Properties predicted by machine learning for real and hypothetical materials (not calculations)

When Cl on O's site in Lu2Sn2O7 in Fd-3m is calculated with ML-r2SCAN with HSE06 band edges (remark: further charges may be stable), the E(0/−) - E$_{VBM}$ is 4.04 eV. When P on the O site in BaMgO$_7$Te$_2$ in Ama2 is calculated with ML-DD-RSH-CAM (remark: further charges may be stable), the E(0/−) - E$_{VBM}$ is 3.74 eV. We ran ML-hybrid DFT (HSE06) on Ti on the Hf site in HfS$_3$Sn in Pnma (remark: further charges may be stable) and found that its E(0/−) - E$_{VBM}$ is 1.07 eV. When a vacancy on the Cu sublattice in CuO$_2$Ti in R-3m is calculated with ML-r2SCAN with HSE06 band edges (remark: further charges may be stable), the E(0/−) - E$_{VBM}$ is 0.08 eV. When N on Se's site in Si2Se3S in Cm is calculated with ML-hybrid DFT (HSE06) (remark: further charges may be stable), the E(0/−) - E$_{VBM}$ is 1.04 eV. When Fe on Ga's site in AgCd2GaS4 in Pmn21 is calculated with ML-r2SCAN with HSE06 band edges (remark: further charges may be stable), the E(0/−) - E$_{VBM}$ is 1.76 eV. When a P-on-Ga antisite defect in GaP in F-43m is calculated with ML-DD-RSH-CAM (remark: further charges may be stable), the E(0/−) - E$_{VBM}$ is 2.04 eV. When N on C's site in C in Fd-3m is calculated with ML-DFT (r2SCAN) (remark: further charges may be stable), the E(0/−) - E$_{VBM}$ is 4.50 eV. We ran ML-r2SCAN with HSE06 band edges on La vacancy in La3Bi2Ga3O12 in I41/acd (remark: further charges may be stable) and found that its E(0/−) - E$_{VBM}$ is 0.70 eV. When Si on the As site in AsRuTa in F-43m is calculated with ML-hybrid DFT (HSE06) (remark: further charges may be stable), the E(0/−) - E$_{VBM}$ is 0.00 eV. We ran ML-r2SCAN with HSE06 band edges on N on the O site in O$_8$P$_2$RbSb in P-3 (remark: further charges may be stable) and found that its E(0/−) - E$_{VBM}$ is 2.71 eV. We ran ML-r2SCAN+rVV10 with HSE06 band edges on As on the Te site in Sb$_2$Te$_3$ in R-3m (remark: further charges may be stable) and found that its E(0/−) - E$_{VBM}$ is 0.00 eV.